ML estimates for known or invented materials.

formula  space group  case  theory  remark  result
SrCaNpIrN  Amm2  -  ML-r2SCAN+rVV10  -  sunlight absorbed by an opaque piece 56.1 %
Cu₂TiIrO₄  P2₁  -  ML-r2SCAN+U  -  Poisson ratio 0.371
Y₈Nb₃Si₈Ni  C2/m  -  ML-r²SCAN  -  interband ε2 (5 eV) 9.1
Ag(111)/Zr₃GeO₈(001), fit 2  -  -  ML-r2SCAN+rVV10  -  interface dipole 0.19 eV
Nd4SeSO4  P63mc  Zr on Nd's site  ML-HSE  further charges may be stable; 4f levels left out  transition level below conduction band (0/-1) 0.11 eV
KBiOSe  Pc  -  ML-r²SCAN  -  hole polaron binding 99 meV
LiPtGaF₆  P-31c  -  ML-r2SCAN shifted to the HSE06 gap  -  Abbe number 35.2
Hf₅VSi₄  P4/m  -  ML-r²SCAN  -  highest plasma frequency 2.46 eV
Y₂NiCuBi₂  P-6m2  -  ML-r2SCAN+rVV10  -  lowest plasmon 14.0 eV
TiCu4Si2  Cmmm  -  ML-r²SCAN  -  elastic constant (C11) 213 GPa
Na6Cu7Sn5Pd2S20  P1  -  ML-r²SCAN  -  rms Fermi velocity 1.45 ×10⁵ m/s
ZnBe7O8  I-42m  -  ML-r²SCAN  -  mean phonon frequency 585 cm-1
Ge(As₂S₆)₂  I4₁/a  -  ML-r²SCAN  -  elastic constant (C33) 39 GPa
TiMnInNi  I4/mmm  -  ML-r²SCAN  -  interband ε2 (0.75 eV) 40.4
Pb2EuCl6  R-3m  -  ML-r2SCAN+U  -  mean field temperature 1.81 K
Zn4GeN4  Pnma  -  ML-r²SCAN  -  cohesive energy 3.32 eV/atom